Surrogate-model predictions

| formula | space group | case | functional | result |
|---|---|---|---|---|
| diamond-cubic Ge | Fd-3m | interstitial Cu next to interstitial F | ML-estimated DFT-HSE06 | binding energy of the complex for Cu_i^{+} + F_i^{-} -> (Cu_i–F_i)^{0} (positive if bound) 0.46 eV |
| GaAs (gallium arsenide) | - | gallium-site vacancy neighboring a sodium interstitial defect | ML-predicted DFT-HSE06 | binding energy of the complex for neutral defects (positive if bound) 1.72 eV |